Predictions of a model fitted to DFT for materials that may not exist

1. TaV2C [Cmcm]: ML-r²SCAN electronic DOS at the Fermi energy 0.415 per eV per atom